{"compound": "IrIn2ScO6", "space_group": "R3", "system": "neutral O vacancy, O-rich", "method": "ML-DFT (r2SCAN)", "energy of formation [eV]": 4.05}